Estimates, from a fitted model

Columns: ML-estimated enthalpy of formation ΔH_f [eV/atom]; ML-estimated average atomic volume [Å³]
protactinium tetraiodide (PaI4), -1.1 40.0
Li2U3Ir3Cl2O23, -1.7 15.59
DyPuClO3, -3.5 16.13
ThBr4O12, -0.55 15.72
PuK3, 0.12 61.6